Machine-learning estimates, not calculations

| Crystal | System | Functional | Remark | Result |
|---|---|---|---|---|
| monoclinic HfO2 | complex of a S_O substitution and Y in place of one Hf atom | ML-predicted HSE06 | shallow levels aren't counted | thermodynamic +7/+5 level above the valence band 0.54 eV |
| corundum (Al2O3) | Ta substituting for Al as a nearest neighbour of one Sn atom in place of a host Al atom | surrogate HSE06 | shallow levels aren't counted | (+2/+1) level measured from the valence band maximum 4.41 eV |